Surrogate-model predictions

At the estimated r²SCAN+rVV10 level, the ZrPtGe (100) [Pnma]/Cu (100) [Fm-3m] interface shows an interface separation energy of 3.17 J m⁻².
According to estimated r²SCAN+rVV10, Fd-3m Lu2Ti2O7(100) on Pca21 ZrO2(100) has an interface separation energy of 2.22 J m⁻².
At the estimated r²SCAN+rVV10 level, Pnma Cr3C(011) on Cmcm HfSi2(010) shows an interface separation energy of 4.27 J m⁻².
According to estimated r²SCAN+rVV10, the Ni3Se2 (01-12) [R32]/AuSn (10-11) [P63/mmc] interface has an interface separation energy of 1.09 J m⁻².